orthorhombic bismuth cobalt nickel oxide (Bi2CoNiO8) in No. 65 by ML-r2SCAN+U → ρλ along the worst axis 362 ×10⁻¹⁶ Ω m²
orthorhombic Zr-V-Mo compound ZrV5Mo6 in No. 71 by ML-r²SCAN → ρλ along the worst axis 8.5 ×10⁻¹⁶ Ω m²
TiMoN in P4/nmm by ML-r²SCAN → ρλ along the worst axis 13.3 ×10⁻¹⁶ Ω m²
tetragonal Al2CaNi2TiV2 in No. 115 by ML-r²SCAN → ρλ along the worst axis 95 ×10⁻¹⁶ Ω m²
tetragonal Ba4Co21Mn3P9Ra2 in No. 115 by ML-r²SCAN → ρλ along the worst axis 162 ×10⁻¹⁶ Ω m²
monoclinic Ca-Cu-Zn compound CaCuZn in No. 12 by ML-r²SCAN → ρλ along the worst axis 19.7 ×10⁻¹⁶ Ω m²
tetragonal Ca-Co-Ni-Ir compound Ca2Co2Ni7Ir2 in No. 123 by ML-r²SCAN → ρλ along the worst axis 20.5 ×10⁻¹⁶ Ω m²
Hf5Zr4Al in P4/mmm by ML-r²SCAN → ρλ along the worst axis 30.1 ×10⁻¹⁶ Ω m²
tetragonal barium scandium germanide (BaSc2Ge) in No. 129 by ML-r²SCAN → ρλ along the worst axis 184 ×10⁻¹⁶ Ω m²
orthorhombic vanadium palladium antimonide (VPd3Sb2) in No. 26 by ML-r²SCAN → ρλ along the worst axis 56 ×10⁻¹⁶ Ω m²
orthorhombic lanthanum bismuth sulfide (La4BiS3) in No. 65 by ML-r2SCAN+rVV10 → ρλ along the worst axis 33.5 ×10⁻¹⁶ Ω m²
Ti3ScIn2 in P4/mmm by ML-r²SCAN → ρλ along the worst axis 73 ×10⁻¹⁶ Ω m²